Estimates for ideal, clean interfaces

At the surrogate r²SCAN+rVV10 level, a film of rhombohedral Ni3C(10-14) on tetragonal CoF2(100) (remark: this method failed a lab check: work of separation) shows a separation work of 0.94 J/m^2.

According to surrogate r²SCAN+rVV10, a film of tetragonal NbIr(101) on hexagonal Ru(10-10) has a separation work of 5.26 J/m^2.

According to surrogate r²SCAN+rVV10, a film of hexagonal WN(10-10) on cubic NaBr(100) (remark: this method failed a lab check: work of separation) has a separation work of 0.36 J/m^2.

At the surrogate r²SCAN+rVV10 level, a film of cubic YPt2(111) on orthorhombic Pd3Te2(010) shows a separation work of 2.99 J/m^2.

At the surrogate r²SCAN+rVV10 level, a film of cubic HfW2(111) on cubic Pt(110) shows a separation work of 6.28 J/m^2.

At the surrogate r²SCAN+rVV10 level, Pmc21 AlGaN2(010) [wurtzite (10-10)] on C2/c GdNbO4(110) shows a separation work of 1.48 J/m^2.

At the surrogate r²SCAN+rVV10 level, a film of tetragonal Mo2N(001) on tetragonal NbAs(001) shows a separation work of 4.06 J/m^2.

At the surrogate r²SCAN+rVV10 level, a film of cubic PrH2(111) on W(110) (Im-3m) shows a separation work of 2.74 J/m^2.

At the surrogate r²SCAN+rVV10 level, a film of hexagonal AuSn(10-11) on tetragonal Nb4N5(001) shows a separation work of 1.26 J/m^2.

At the surrogate r²SCAN+rVV10 level, a film of cubic CaSe(100) on cubic LiF(100) shows a separation work of 0.39 J/m^2.

At the surrogate r²SCAN+rVV10 level, a film of trigonal Ni2In3(0001) on cubic LuS(100) shows a separation work of 1.51 J/m^2.

At the surrogate r²SCAN+rVV10 level, a film of rhombohedral HgIn(10-14) on monoclinic Sc2Si2O7(010) (remark: this method failed a lab check: work of separation) shows a separation work of 0.66 J/m^2.

According to surrogate r²SCAN+rVV10, the K(110)–Nb2O5(110) interface (remark: this method failed a lab check: a work of adhesion's change between two substrates) has an ideal work of separation (W_sep) of 1.35 J/m^2.

According to surrogate r²SCAN+rVV10, P63/mmc Ho(0001) on R-3m Ti8C5(0001) has a separation work of 3.59 J/m^2.

At the surrogate r²SCAN+rVV10 level, a film of monoclinic MoO2(010) on tetragonal InBi(102) shows a separation work of 0.59 J/m^2.

At the surrogate r²SCAN+rVV10 level, a film of hexagonal CrSb(0001) on cubic Ac(111) shows a separation work of 2.16 J/m^2.

According to surrogate r²SCAN+rVV10, Pnma Ca2Ge(100) on P-3m1 SrMg2Sb2(10-11) has a separation work of 0.94 J/m^2.

According to surrogate r²SCAN+rVV10, a film of orthorhombic Cu3Al(001) on hexagonal MnTe(10-12) (remark: this method failed a lab check: work of separation) has a separation work of 1.49 J/m^2.

According to surrogate r²SCAN+rVV10, a film of cubic Pd(111) on tetragonal Mn2Au(001) has a separation work of 3.8 J/m^2.

At the surrogate r²SCAN+rVV10 level, a film of orthorhombic Co2Si(100) on tetragonal VNi3(001) shows a separation work of 6.04 J/m^2.

According to surrogate r²SCAN+rVV10, a film of cubic PbS(100) on cubic TiCoSb(100) has a separation work of 1.81 J/m^2.

At the surrogate r²SCAN+rVV10 level, a film of rhombohedral PdCoO2(01-15) on cubic CuAu3(111) shows a separation work of 2.08 J/m^2.

According to surrogate r²SCAN+rVV10, a film of orthorhombic BaCu2S2(101) on tetragonal BaS3(100) has a separation work of 1.21 J/m^2.

According to surrogate r²SCAN+rVV10, a film of cubic TiRu(100) on hexagonal Pd2Ge(10-10) has a separation work of 4.24 J/m^2.

According to surrogate r²SCAN+rVV10, a film of cubic Au(111) on cubic HoTl(110) has a separation work of 2.53 J/m^2.

According to surrogate r²SCAN+rVV10, a film of hexagonal TaGe2(10-10) on orthorhombic BaBr2(101) (remark: this method failed a lab check: work of separation) has a separation work of 0.93 J/m^2.

According to surrogate r²SCAN+rVV10, a film of orthorhombic PtF4(010) on orthorhombic Mg2PN3(100) has a separation work of 2.04 J/m^2.

According to surrogate r²SCAN+rVV10, Pm-3n V3Ge(110) on Fm-3m HfN(100) has a separation work of 4.41 J/m^2.

According to surrogate r²SCAN+rVV10, a film of cubic InTe(111) on orthorhombic NiSi(111) has a separation work of 1.71 J/m^2.

At the surrogate r²SCAN+rVV10 level, a film of cubic LaMg3(111) on cubic Pd(111) shows a separation work of 3.93 J/m^2.

At the surrogate r²SCAN+rVV10 level, the Cu3Au(111)–MoO2(010) interface (remark: this method has passed no lab check, and failed one on pairs that react) shows an ideal work of separation (W_sep) of 1.09 J/m^2.

At the surrogate r²SCAN+rVV10 level, a film of cubic PrPt2(111) on rhombohedral Al2O3(0001) (remark: this method failed a lab check: work of separation) shows a separation work of 2.49 J/m^2.